{"formula": "In₆Cu₄Y", "sg": "I4̄2m", "xc": "ML-HSE06", "estimated band gap [eV]": 0.0}
{"formula": "C₁₈H₁₈N₂S₂", "sg": "Cc", "xc": "ML-HSE06", "estimated band gap [eV]": 3.8}
{"formula": "CrCa₃C₃", "sg": "R3", "xc": "ML-HSE06", "estimated band gap [eV]": 0.6}
{"formula": "H₂CuPSe₄", "sg": "Pmn2₁", "xc": "ML-HSEsol", "estimated band gap [eV]": 1.9}
{"formula": "SrCa2Sn3N6", "sg": "P-3m1", "xc": "ML-HSE06", "estimated band gap [eV]": 2.5}
{"formula": "ZnSc₂TeSe₃", "sg": "Cmm2", "xc": "ML-G0W0 with spin-orbit coupling", "estimated band gap [eV]": 1.5}
{"formula": "C8H16SnN6O8", "sg": "P21/c", "xc": "ML-HSE06", "estimated band gap [eV]": 5.1}
{"formula": "Ba₃Sb₂P₄", "sg": "P2₁/c", "xc": "ML-HSE06", "estimated band gap [eV]": 1.1}